# Approximate values from a learned model for real and hypothetical materials (not calculations)

Calculations on GeCSe6 in R32 with ML-r2SCAN+rVV10 yield a cohesive energy including spin-orbit coupling of 3.22 eV per atom.
With ML-r2SCAN+U, we obtain for Ca2ZnHgO4 in Pmmn an energy of zero-point lattice vibrations of 52.2 meV per atom.
Calculations on AsGeTeS3 in Pm with ML-r2SCAN+rVV10 yield a θ_D of 172 K.
With ML-hybrid DFT (HSE06), we obtain for BPH in P6_3mc an optical reflectivity at photon energies below E_g of 0.161.